Values estimated by a neural network for possibly hypothetical materials

Calculations on R-3 NaBiO3(0001) on Fm-3m BaO(100), fit 2 with ML-r²SCAN+rVV10 (remark: this method failed a lab check) yield a work of separation W_sep of 0.7 J m⁻².

Calculations on Ti4O5(001) on Ta3N5(001) with ML-r²SCAN+rVV10 (remark: this method failed a lab check) yield a work of separation W_sep of 2.5 J m⁻².

With ML-r²SCAN+rVV10, we obtain for WC(10-10) on Si3Ge(112) [diamond structure (110)] (remark: this method failed a lab check) a work of separation W_sep of 3.0 J m⁻².

With ML-r²SCAN+rVV10, we obtain for PtSi(100) on HfSiO4(110) (remark: this method failed a lab check) a work of separation W_sep of 0.9 J m⁻².

Calculations on R-3m Bi2Te2Se(0001) on I41/amd YVO4(110) with ML-r²SCAN+rVV10 (remark: this method failed a lab check) yield a work of separation W_sep of 0.2 J m⁻².

With ML-r²SCAN+rVV10, we obtain for P213 RhSi(100) on P-3m1 ThCu2P2(10-11) (remark: this method failed a lab check) a work of separation W_sep of 1.7 J m⁻².

With ML-r²SCAN+rVV10, we obtain for R-3m HgIn(11-20) on I-42m Cu2CdGeSe4(001) (remark: this method failed a lab check) a work of separation W_sep of 0.7 J m⁻².

With ML-r²SCAN+rVV10, we obtain for monoclinic MoO2(100) on BaSiO3(001) (remark: this method failed a lab check) a work of separation W_sep of 1.0 J m⁻².